Within ML-r2SCAN+rVV10, glassy GeAsPTe (atomic ratio Ge:As:P:Te = 31:28:15:26) (remark: a learned potential made the glass) is found to have a mass density (ρ) of 4.97 g cm⁻³.
Within ML-r2SCAN+rVV10, HfTeO5 (C2/c) is found to have an estimated band-gap energy of 2.72 eV.
Cu<sub>2</sub>CdO<sub>4</sub> (I4<sub>1</sub>/amd, No. 141) was studied in ML-r2SCAN+U, where its formation energy from the elements equals -0.75 eV atom⁻¹.
LiSrPSe4 (I-4) was studied in ML-DFT-HSE06, where its estimated band-gap energy equals 2.44 eV.
Within ML-DFT-r2SCAN, V12Ir6Al (Im-3) is found to have a Drude plasma frequency of 2.57 eV.
Within ML-DFT-r2SCAN, a single manganese impurity atom in hafnium (P6<sub>3</sub>/mmc, No. 194) is found to have a solution energy relative to the elemental solute of 0.42 eV.
Neutral V<sub>C</sub> in TbTaC<sub>2</sub> (Pnma, No. 62) (μ_C at the C-rich limit) was studied in ML-DFT-r2SCAN, where its formation energy equals 0.87 eV.
Within ML-r2SCAN+rVV10 with HSE06 band edges, Ta(110) on ScN(001) (rock salt structure) is found to have a φ<sub>Bn</sub> of -0.46 eV.
Within ML-r2SCAN+rVV10, a (110)-oriented Sr<sub>2</sub>Sb<sub>2</sub>S<sub>5</sub> surface (Ima2, No. 46) is found to have a surface formation energy of 0.44 J m-2.
O<sub>As</sub> in Ba<sub>3</sub>Si<sub>2</sub>As<sub>4</sub> (C2/c, No. 15) was studied in ML-r2SCAN+rVV10 with HSE06 band edges (remark: further charges may be stable), where its charge-state transition level (+1/0) referenced to the VBM equals 1.32 eV.
A dilute Se solute in Pd (Fm-3m) was studied in ML-DFT-r2SCAN, where its solution energy relative to the elemental solute equals -0.06 eV.
Within ML-r2SCAN with HSE06 band edges, Co<sub>Ni</sub> in NiSc<sub>2</sub>O<sub>4</sub> (P-1, No. 2) (in the growth environment that most promotes this defect) (remark: further charges may be stable) is found to have a midgap formation energy of 0.43 eV.